Crystal; Symmetry; Case; Theory; Remark; Result
CuC2N3; Cmcm; magnesium substitutional on copper (MgCu); ML-r²SCAN+rVV10 with HSE06 band edges; further charges may be stable; ε(0/+) − E_v 3.0 eV
TiSi2(111) [Fddd] deposited on BaSnO3(110) [Pm-3m]; -; -; ML-r²SCAN+rVV10; this method failed a lab check; interfacial work of separation 1.9 J/m2
HfSn on GaN(000-1); -; -; ML-r2SCAN; -; interfacial energy -0.3 J/m2
Pt6Ni5As (001); Immm; -; ML-r2SCAN; -; surface energy per unit area 1.5 J/m2
Si0.75Ge0.25/Si0.8125Ge0.1875 on Si(110); -; -; ML-HSE06+SOC; this method failed a lab check; valence band lineup (Si0.75Ge0.25 measured from Si0.8125Ge0.1875) 0.1 eV
Pd(111)/monolayer Sb2Te3 junction; -; -; ML-r²SCAN+rVV10 with HSE06 band edges; this method failed a lab check; barrier height Φ_Bn 0.0 eV
LaCrO4; C2/c; at 300 K; ML-r²SCAN+U; -; κ_L (isotopically pure) 3.1 W/(m·K)
Hf2ThErN; Cmcm; (100) surface; ML-r2SCAN; -; electron work function 3.3 eV
Sn5Zn2Hf4; P2/m; -; ML-r2SCAN; -; plasma frequency 3.1 eV
a-Si–Mg–In–W–O (25.09 at.% Si, 6.45 at.% Mg, 3.58 at.% In, 0.72 at.% W and 64.16 at.% O); -; -; ML-r²SCAN+rVV10; a learned potential made the glass; density (d) 3.0 g cm⁻³
Cu2Ni3W; P2_1/m; -; ML-r2SCAN; -; plasma frequency 3.6 eV
PdNiLaCa (010); Amm2; -; an ML model of the study of adsorption in HSE06+D4 (starting from r²SCAN's structures); -; adsorption energy E_ads of OH calculated using HSE06 with the D4 dispersion correction -2.0 eV